Machine-learning estimates, not calculations

We ran ML-estimated r²SCAN+rVV10 on I41/amd WB(001) on F-43m InSb(100) (remark: this method failed a lab check: work of separation) and found that its work of separation W_sep is 1.6 J/m².